ML-DFT (r2SCAN) predicts that a (10-1) slab of triclinic SrLi2CaY2S6 in P1 has an E_vac − E_VBM of 5.32 eV.

ML-DFT (r2SCAN) gives the (0001) surface of In3FeO6 in R-3 an E_vac − E_VBM of 5.42 eV.

ML-r²SCAN+U+rVV10 predicts that the (22-3) surface of Bi2Ca13O16 in C2 has an E_vac − E_VBM of 3.85 eV.

ML-DFT (r2SCAN) predicts that the (110) surface of LiYTe2 in I-42d has an E_vac − E_VBM of 5.72 eV.

ML-DFT (r2SCAN) predicts that a (010) slab of triclinic BaSrLaTaO6 in P-1 has an E_vac − E_VBM of 4.98 eV.

ML-r²SCAN+rVV10 gives a (010) slab of monoclinic Na2Li2ZnCoF8 in Cc an E_vac − E_VBM of 4.83 eV.

ML-r²SCAN+U predicts that a (001) slab of monoclinic K5H3S5O14 in C2/m has an E_vac − E_VBM of 6.06 eV.

ML-DFT (r2SCAN) gives the (0001) surface of FrPrO2 in P63/mmc (remark: 4f levels left out) an E_vac − E_VBM of 1.99 eV.

ML-DFT (r2SCAN) gives the (010) surface of MgZn2O3 in Cmc21 an E_vac − E_VBM of 6.09 eV.

ML-DFT (r2SCAN) predicts that the (100) surface of NaCaSiO3(OH) in P21 has an E_vac − E_VBM of 5.66 eV.

ML-DFT (r2SCAN) gives the (210) surface of Th3Pd3As4 in P41212 an E_vac − E_VBM of 4.13 eV.

ML-DFT (r2SCAN) gives a (112) slab of triclinic Fr2NaTh2As3O8F8 in P-1 an E_vac − E_VBM of 6.73 eV.

ML-DFT (r2SCAN) predicts that the (111) surface of SrC2O5 in Pbam has an E_vac − E_VBM of 6.54 eV.

ML-DFT (r2SCAN) gives the (001) surface of Ba3Zr2O7 in I4/mmm an E_vac − E_VBM of 3.97 eV.

ML-DFT (r2SCAN) gives a (001) slab of tetragonal Ni2TiO4 in P4122 an E_vac − E_VBM of 5.32 eV.

ML-DFT (r2SCAN) gives a (001) slab of triclinic Y2BiGaO7 in P-1 an E_vac − E_VBM of 5.96 eV.